Surrogate-model predictions for materials that may not exist

Nb<sub>6</sub>C<sub>5</sub>(021)/Ru<sub>5</sub>Si<sub>3</sub>(010), coincidence cell 2
functional: ML-r²SCAN+rVV10
remark: this method failed a lab check
interfacial work of separation: 3.92 J m-2